Predictions of a model fitted to DFT for known or invented materials (not first-principles results)

## V2TlCsO7 (P2/c)
ML-r²SCAN+U results
widest phononic band gap: 110 cm-1

## Pt4Nb3Zr9C8 (P21/m)
ML-r²SCAN results
imaginary part of the interband dielectric function at 0.75 eV: 46.5

## BaSrTe2Pt2Se12 (P212121)
ML-r²SCAN results
averaged LO-phonon energy E_LO: 12.0 meV

## TlNi(GaO3)2 (R-3)
ML-r²SCAN+U shifted to the HSE06 gap results
birefringence Δn at 589 nm: 0.51